Estimated by a model fitted to DFT

monoclinic ZrO2, B on Zr's site next to interstitial Ni by ML-HSE06 (remark: shallow levels aren't counted) -> location of ε(0/-1) above the valence band edge 3.41 eV
α-Al2O3 (space group R-3c), tantalum in place of one aluminum atom next to a V_O vacancy by estimated HSE06 (remark: shallow levels aren't counted) -> thermodynamic -1/-2 level above the valence band 7.07 eV